Estimated by a model fitted to DFT

We ran ML-predicted r²SCAN+rVV10 on BaSe$_3$(001) (P$\bar{4}$2$_1$m) with a LaMg$_3$(100) (Fm$\bar{3}$m) overlayer (remark: this method failed a lab check: work of separation) and found that its work of separation is 2.63 J/m².